ML-r2SCAN+rVV10 predicts that Mg3CaSe4 (space group No. 65) (remark: without LO-TO splitting) has a highest-frequency Γ mode without LO–TO splitting of 293 1/cm.